About these data: all values are estimated by a machine-learned model of the named method and are neither calculated nor measured. Some random noise has been added.

For the pair binding energy (energy of the isolated neutral defects minus that of the neutral pair) for a defect pair in quartz-type GeO2 with P substituting for Ge next to one Ba atom in place of a host Ge atom, the ML-HSE06 value is 5.0 eV.
ML-HSE06 puts the defect-pair binding energy (all species neutral, positive for attraction) for H at an interstitial site next to Na occupying one Be site in wurtzite BeO at 5.90 eV.
The ML-HSE06 prediction for the binding energy of a single Al interstitial in the first coordination shell of the Ga-on-B substitution in bulk hexagonal BN (remark: all defects neutral) is 2.6 eV.
The ML-HSE06 value of the association energy (energy released on pairing, with all species neutral) for the Ta interstitial immediately neighbouring Al on the Sr sublattice in SrTiO3 is about 3.1 eV.
This section concerns a single Bi atom replacing Ga and Hf at an interstitial site on neighbouring sites in InGaAs2, whose binding energy (separated minus paired, all defects neutral) in ML-HSE06 is 0.83 eV.
Property: binding energy (drop in energy from two distant neutral defects to one neutral pair); system: a defect pair in monolayer MoTe2 with a single Fe adatom next to Re occupying one Te site; ML-HSE06 value: 0.7 eV.
Going by ML-HSE06, the neutral-pair binding energy (positive when the pair is more stable than its separate neutral parts) for a defect pair in BeO with one Cr atom in place of a host Be atom next to the Mg_Be substitutional defect should be about 1.1 eV.
Method: ML-HSE06; property: neutral binding energy (referenced to the two isolated neutral defects, positive if pairing is favoured); structure: the nearest-neighbour configuration of a single P atom replacing Hf and one Na atom in an interstitial position in polar orthorhombic HfO2; value: 2.0 eV.
The binding energy (separated minus paired, all defects neutral) obtained with ML-HSE06 for a pair of adjacent defects in AlN (P63mc) comprising substitutional Cl on the N site and Mn at an interstitial site is about 0.7 eV.
